Q: What does ML-r2SCAN+U give for the calcium chromium niobium oxide Ca4CrNb3O12 (space group #229)?
A: The resistivity times mean free path is 36.2 ×10⁻¹⁶ Ω m².

Task: estimate the ML-r2SCAN result for the Nb-Ir-Ga compound NbIrGa (space group #189).
Answer: resistivity times mean free path 20.3 ×10⁻¹⁶ Ω m²

Task: estimate the ML-r2SCAN result for Ba2AlGa3Ni2Au2 (space group #129).
Answer: resistivity times mean free path 15.2 ×10⁻¹⁶ Ω m²

Q: What does ML-r2SCAN give for the Y-Ru-Hf compound Y4RuHf (space group #216)?
A: The resistivity times mean free path is 45.3 ×10⁻¹⁶ Ω m².

Q: What does ML-r2SCAN give for the nickel palladium antimonide Ni2Pd6Sb (space group #71)?
A: The resistivity times mean free path is 16.3 ×10⁻¹⁶ Ω m².

Q: What does ML-r2SCAN give for the chromium nickel silicide CrNiSi2 (space group #131)?
A: The resistivity times mean free path is 28.1 ×10⁻¹⁶ Ω m².

Q: What does ML-r2SCAN give for Y8Al12Ga12RuPt3 (space group #17)?
A: The resistivity times mean free path is 33.1 ×10⁻¹⁶ Ω m².

Task: estimate the ML-r2SCAN result for the La-Ni-Au compound La8NiAu2 (space group #12).
Answer: resistivity times mean free path 26.9 ×10⁻¹⁶ Ω m²